Estimated by a model fitted to DFT

compound & system & theory & migration barrier [eV] \\
\hline
SiC & Cr substituting Si and migrating via a Si vacancy in the +3 charge state, 3C & ML-r2SCAN & 5.82 \\